| formula | method | remark | work of separation [J/m²] |
|---|---|---|---|
| SrTiO<sub>3</sub>(110)/Ca<sub>3</sub>AsN(001), lattice match 2 | ML-r2SCAN+rVV10 | this method failed a lab check | 0.97 |
| PdCoO<sub>2</sub>(0001)/Cu<sub>2</sub>SiS<sub>3</sub>(010) | ML-r2SCAN+rVV10 | this method failed a lab check | 2.95 |